Surrogate-model predictions

C (space group Fd-3m), Al on C's site next to interstitial O | ML-estimated hybrid DFT (HSE06) (remark: shallow levels aren't counted) | (+1/0) level's depth below the conduction band minimum: 4.05 eV
bixbyite In₂O₃, boron–silicon defect pair (B_In–Si_In) | ML-hybrid DFT (HSE06) (remark: shallow levels aren't counted) | (+3/+2) level's depth below the conduction band minimum: 2.46 eV
β-Si₃N₄, aluminum–oxygen defect pair (Al_Si–Oᵢ) | surrogate hybrid DFT (HSE06) (remark: shallow levels aren't counted) | (+1/0) level's depth below the conduction band minimum: 5.63 eV
Ga1 In1 O4 Zn1 (space group P2/m), gallium–sodium defect pair (Ga_Zn–Na_In), alloy with ordered site occupancy | ML-hybrid DFT (HSE06) (remark: shallow levels aren't counted) | (0/-1) level's depth below the conduction band minimum: 2.36 eV
N2 O1 Si2 (space group Cmc2₁), calcium–zinc defect pair (Ca_Si–Zn_Si) | estimated hybrid DFT (HSE06) (remark: shallow levels aren't counted) | (-1/-2) level's depth below the conduction band minimum: 4.32 eV
α-Al₂O₃ (space group R3̄c), chlorine–scandium defect pair (Cl_O–Sc_Al) | surrogate hybrid DFT (HSE06) (remark: shallow levels aren't counted) | (+1/0) level's depth below the conduction band minimum: 0.87 eV
Ga1 N1, carbon–fluorine defect pair (Cᵢ–Fᵢ) | ML-predicted hybrid DFT (HSE06) (remark: shallow levels aren't counted) | (+2/+1) level's depth below the conduction band minimum: 2.99 eV
cubic Y₂O₃, zirconium–sodium defect pair (Zr_Y–Naᵢ) | estimated hybrid DFT (HSE06) (remark: shallow levels aren't counted) | (+2/+1) level's depth below the conduction band minimum: 0.84 eV